Properties predicted by machine learning (not simulated directly):

## Ir₃LaB in #221
ML-PBEsol with spin–orbit coupling results
ρ(300 K): 23.4 μΩ cm